compound	symmetry	case	method	remark	result
ScGa2/CdS(0001) interface	-	-	ML-r²SCAN	-	specific interface energy γi -0.61 J/m2
triclinic PaV2GeMo6S12	P-1	neutral S monovacancy (v_S), μ_S at the S-rich limit	ML-r2SCAN+rVV10	-	E_form 3.46 eV
YPdFe	Pnma	-	ML-r²SCAN	-	room-temperature resistivity 55 micro-ohm cm
tetragonal Cu2BiO4(101) surface	I4_1/amd	-	ML-r²SCAN	-	work function 4.73 eV
monoclinic RbCuF4	P2_1/c	Sr incorporated on the Rb sublattice (SrRb)	ML-HSE	further charges may be stable	acceptor level (0/-1) above Ev 3.38 eV
LaY5Zn3Si4	Pmn21	La and Si on each other's sites, charge: 0	ML-r²SCAN	-	formation energy of a close antisite pair 3.39 eV
hexagonal TiIrZn2	P6_3/mcm	-	ML-r²SCAN	-	compression modulus 169 GPa
ZnTe/Zn0.4375Cd0.5625Te on GaSb(001)	-	-	ML-HSE06 + spin-orbit coupling	this method failed a lab check	conduction band offset of the second layer with respect to the first layer -0.40 eV